Output of a DFT surrogate (not simulated directly)

At the ML-r2SCAN+rVV10 with HSE06 band edges level, Pb(001) bonded to Si2N2O(010) shows an n-type SBH of 4.23 eV.